1. amorphous Al66Co28Sn6 oxide: ML-r2SCAN+rVV10 (remark: a learned potential made the glass) density 4.03 g/cm³
2. a-Zr7Ge28As60S5 (at.%): ML-r2SCAN+rVV10 (remark: a learned potential made the glass) density 4.95 g/cm³